Rough figures, taken from calculations and perturbed at random

| crystal | space group | system | functional | remark | transition level below conduction band (+2/+1) [eV] |
|---|---|---|---|---|---|
| monoclinic ZrO2 | P21/c | vacancy of O next to a vacancy of Zr | approximate HSE06 | the host may rearrange around v_O–v_Zr(+2); a lower state of v_O–v_Zr(+2) may be missing; the host may rearrange around v_O–v_Zr(+1) | 4.78 |